Output of a DFT surrogate for real and hypothetical materials (not first-principles results)

At the ML model of a learned potential level, amorphous Mg48Al41Ta11 oxide shows a mass density (ρ) of 3.9 g/cm^3.

According to ML-r2SCAN meta-GGA, La2Cu3GaMg4 in P-4m2 has a plasma frequency of 4.1 eV.

At the ML-r²SCAN with HSE06's shift level, Nb$_{14}$Bi$_{13.3}$Si$_6$O$_{66.8}$ glass (remark: a learned potential made the glass; this method failed a lab check) shows an estimated Tauc gap of 3.9 eV.

At the ML-r²SCAN+rVV10 level, Cs2CaTlHgCl7 in R3 shows an effective hole mass of 1.4 m_e.

According to ML-r²SCAN+rVV10 with HSE06 band edges, 1L PdSe$_2$ in contact with TaN(110) (remark: this method failed a lab check) has a Φ$_{Bn}$ of 1.2 eV.

According to ML-r2SCAN meta-GGA, Ni and Os on each other's sites in Pm2Ni3OsAl4 in P-4m2 (charge: 0) has a formation energy of a close antisite pair of -0.2 eV.

According to ML-r2SCAN meta-GGA, an amorphous SiO$_2$/HfO$_2$ gate stack with 75% B–25% Sc oxide dipole layer (remark: a learned potential made the glass; this method failed a lab check; the HfO2 is largely crystalline) has a threshold-voltage change (ΔV$_{TH}$) of -0.19 V.

According to ML-r2SCAN meta-GGA, Ti$_{24.3}$Te$_7$Si$_2$O$_{66.7}$ glass (remark: a learned potential made the glass) has a static relative permittivity of 24.

At the ML-r2SCAN meta-GGA level, Si$_{16.6}$La$_{9.7}$B$_{6.5}$Zr$_{3.2}$O$_{64}$ glass (remark: a learned potential made the glass) shows a static relative permittivity of 10.

According to ML-r²SCAN+rVV10, the Rh(111)/CuAl2-type Ni$_2$B(112) interface (remark: this method failed a lab check) has a work of separation W$_{sep}$ of 4.6 J/m^2.

At the ML model of a dielectric-dependent hybrid + SOC level, an YInO$_3$/PbSnO$_3$ heterostructure (substrate: PrScO$_3$(001)) (remark: this method failed a lab check) shows a valence band lineup (YInO$_3$ measured from PbSnO$_3$) of -0.4 eV.

According to ML-r²SCAN+rVV10, the R$\bar{3}$c Zr$_3$O(0001)/F$\bar{4}$3m GaN(100) interface, coincidence cell 2 (remark: this method failed a lab check) has a work of separation W$_{sep}$ of 5.7 J/m^2.

According to ML-r2SCAN meta-GGA, FeReBi$_6$ in P4/mmm has an estimated bandgap of 0.0 eV.

At the ML-HSE06 hybrid DFT level, Zn$_3$In$_2$MoO$_9$ in Cmcm shows an estimated bandgap of 2.6 eV.

At the ML-r2SCAN meta-GGA level, Ca$_2$C$_2$H in C2/c shows a plasma frequency of 1.9 eV.

At the ML-r²SCAN+rVV10 with HSE06 band edges level, Ccce AuSn$_4$(110) deposited on Pa$\bar{3}$ MgSe$_2$(100) (remark: this method failed a lab check) shows a Φ$_{Bn}$ of 1.4 eV.

At the ML-r2SCAN meta-GGA level, MnGaAsS in R3m shows an electronic contribution to the dielectric constant from r2SCAN of 8.

At the ML-HSE06 hybrid DFT level, the Mg$_{In}$ defect in ZrAuIn in F$\bar{4}$3m (remark: further charges may be stable) shows a transition level ε(0/-) measured from the VBM of 0.0 eV.

According to ML-r2SCAN meta-GGA, Ti$_3$Rh on ZrO$_2$ (remark: a learned potential made the glass; this method failed a lab check) has an effective work function (EWF) of 3.8 eV.

At the ML-r²SCAN+rVV10 with HSE06 band edges level, the V(110)/calcite-type MgCO$_3$(10$\bar{1}$4) interface shows a Φ$_{Bn}$ of 2.2 eV.

According to ML-r²SCAN+rVV10, a Rb$_3$VS$_4$(0 1 0) slab in Pnma has a valence band maximum below the vacuum level of 4.2 eV.

At the ML-r²SCAN+rVV10 level, bilayer Ag2ClF(H2O) (remark: this method failed a lab check) shows an ideal work of separation of 0.60 J/m^2.

At the ML-r²SCAN+rVV10 level, Y$_2$InAl$_2$ in Cmmm shows a formation energy per atom of -0.6 eV/atom.

According to ML-r²SCAN+rVV10 with HSE06 band edges, CoAl(110) on In2O3(01−12) (corundum structure) has a Φ$_{Bn}$ of -0.4 eV.

According to ML-r2SCAN meta-GGA, Mg$_3$TiO$_5$ in C2/m (remark: without LO-TO splitting) has a highest optical phonon frequency at Γ of 736 cm^-1.

According to ML-r2SCAN meta-GGA, Ir$_2$Ag$_3$ in Amm2 has a formation energy per atom of 0.1 eV/atom.

According to ML-r2SCAN meta-GGA, KAlCu$_3$Bi$_3$S$_8$ in P1 has an electronic contribution to the dielectric constant from r2SCAN of 9.

According to ML-HSE06 hybrid DFT, the Pa$_{Sn}$ defect in Pa$_2$Sn$_4$O$_9$ in I4/m (remark: further charges may be stable) has a transition level ε(0/-) measured from the VBM of 2.4 eV.

According to ML-HSE06 hybrid DFT, TaV$_2$O$_6$N in Pa$\bar{3}$ has a high-frequency dielectric constant of 4.5.

At the ML-r2SCAN meta-GGA level, a neutral Na vacancy in Na2S in P43212 (Na-rich) shows an energy of formation of 2.8 eV.

At the ML-r²SCAN with hybrid band edges level, a 4H-SiC channel with a Zr$_{0.2}$Hf$_{0.8}$O$_2$ dielectric (remark: a learned potential made the glass; this method failed a lab check) shows a conduction band lineup (Hf$_{0.8}$Zr$_{0.2}$O$_2$ measured from 4H-SiC) of 0.8 eV.

At the ML-r²SCAN+rVV10 with HSE06 band edges level, Fm$\bar{3}$m CsF(110) deposited on P6$_3$/m LaBr$_3$(10$\bar{1}$1) shows a valence band lineup (CsF measured from LaBr$_3$) of 0.0 eV.